Machine-learning estimates, not calculations

1. monoclinic HfO2, Zr_Hf-H_i pair: ML-estimated HSE06 binding energy of the neutral pair 0.21 eV
2. diamond cubic Si in Fd-3m, Zn in place of one Si atom paired with a Fe interstitial: surrogate HSE06 binding energy (positive if they attract) (Zn_Si(0) + Fe_i(+1) → Zn_Si–Fe_i(+1)) 1.14 eV
3. WS2 in P63/mmc, Sb migration by the interstitial mechanism, bulk 2H, charge 0: ML-r2SCAN migration energy 1.08 eV
4. rutile TiO2, N on O's site next to Na on Ti's site: ML-HSE06 (remark: shallow levels aren't counted) ε(+4/+2) above the valence band maximum 0.91 eV